1L-PbI2 in contact with Pd (100); ML-r2SCAN+rVV10; unrelaxed separation energy per unit area 1.61 J/m²
monolayer MoSi2N4 on RuO2(110); ML-r2SCAN+rVV10; unrelaxed separation energy per unit area 0.39 J/m²
1L-α-In2Se3 (tetrahedral In down) in contact with 1T-TaSe2; ML-r2SCAN+rVV10; unrelaxed separation energy per unit area 0.25 J/m²
1L-BiOI in contact with Sn (100); ML-r2SCAN+rVV10; unrelaxed separation energy per unit area 0.30 J/m²
1L-MoSSe (Se side down) in contact with Ir (100); ML-r2SCAN+rVV10; unrelaxed separation energy per unit area 1.59 J/m²
1L-MoS2 in contact with Ni (100); ML-r2SCAN+rVV10; unrelaxed separation energy per unit area 1.78 J/m²
1L-InSe in contact with As (0001); ML-r2SCAN+rVV10; unrelaxed separation energy per unit area 0.23 J/m²
1L-InSe in contact with Zn (0001); ML-r2SCAN+rVV10; unrelaxed separation energy per unit area 0.35 J/m²